Estimated by a model fitted to DFT

According to ML-predicted DFT-HSE06, B on C's site next to S on C's site in 3C-SiC in F-43m has a pair binding energy for B<sub>C</sub>′ + S<sub>C</sub><sup>••</sup> -> (B<sub>C</sub>–S<sub>C</sub>)<sup>•</sup> (> 0 is attractive) of 0.95 eV.
According to ML-DFT-HSE06, the complex formed by a H interstitial defect and a F interstitial defect (H<sub>i</sub>–F<sub>i</sub>) in zinc-blende gallium arsenide has a pair binding energy for Fermi energy at the conduction band edge (> 0 is attractive) of 0.07 eV.
At the surrogate DFT-HSE06 level, Mo on Ga's site next to Se on N's site in wurtzite GaN in P63mc shows a pair binding energy for neutral defects (> 0 is attractive) of 0.53 eV.
At the surrogate DFT-HSE06 level, the complex formed by a Li interstitial defect and a Cu interstitial defect (Li<sub>i</sub>–Cu<sub>i</sub>) in ferroelectric orthorhombic hafnium oxide shows a pair binding energy for Fermi energy at the conduction band edge (> 0 is attractive) of 0.44 eV.
At the ML-DFT-HSE06 level, Y on Si's site next to interstitial O in alpha-quartz SiO2 in P3221 shows a pair binding energy for Y<sub>Si</sub><sup>×</sup> + O<sub>i</sub><sup>×</sup> -> (Y<sub>Si</sub>–O<sub>i</sub>)<sup>×</sup> (> 0 is attractive) of 1.9 eV.
According to ML-estimated DFT-HSE06, Be on Ge's site next to Be on Ge's site in rutile GeO2 in P42/mnm has a pair binding energy for Fermi energy at the valence band edge (> 0 is attractive) of 1.1 eV.
At the surrogate DFT-HSE06 level, the complex formed by a Fe interstitial defect and Ti-site Ni (Fe<sub>i</sub>–Ni<sub>Ti</sub>) in tetragonal strontium titanate shows a pair binding energy for Ni<sub>Ti</sub>′′ + Fe<sub>i</sub><sup>••</sup> -> (Ni<sub>Ti</sub>–Fe<sub>i</sub>)<sup>×</sup> (> 0 is attractive) of 0.6 eV.
At the estimated DFT-HSE06 level, the complex formed by a vanadium interstitial defect and substitutional Sb in diamond cubic silicon in Fd-3m, No. 227 shows a pair binding energy for Sb<sub>Si</sub><sup>•</sup> + vanadium<sub>i</sub><sup>×</sup> -> (Sb<sub>Si</sub>–vanadium<sub>i</sub>)<sup>•</sup> (> 0 is attractive) of 0.15 eV.